Estimates for ideal, clean interfaces

Pnma TiSi(210) on top of Pnma Mg2SiO4(010)
functional: estimated r2SCAN+rVV10
remark: this method failed a lab check: work of separation
W_sep: 1.54 J m-2

Pnma MoO3(100) on top of P21/m ZrS3(001)
functional: estimated r2SCAN+rVV10
W_sep: 0.21 J m-2

I4/mmm WSi2(001) on top of I4/m Nb4N5(001)
functional: estimated r2SCAN+rVV10
W_sep: 2.15 J m-2

Pnma Ru2Si(100) on top of P-31m InSiTe3(0001)
functional: estimated r2SCAN+rVV10
remark: this method failed a lab check: work of separation
W_sep: 2.31 J m-2

P63/mmc Ti2GaN(10-11) on P-6m2 LiPd(10-10)
functional: estimated r2SCAN+rVV10
W_sep: 2.83 J m-2

P63/mmc AuSn(10-10) on top of P4/nmm CaHI(001)
functional: estimated r2SCAN+rVV10
remark: this method failed a lab check: work of separation
W_sep: 0.25 J m-2

Im-3m Li(100) on top of I41/amd YSi2(001)
functional: estimated r2SCAN+rVV10
W_sep: 2.05 J m-2

P-4m2 Si3Ge(112) [diamond structure (110)] on top of P63mc GaN(11-20)
functional: estimated r2SCAN+rVV10
W_sep: 2.38 J m-2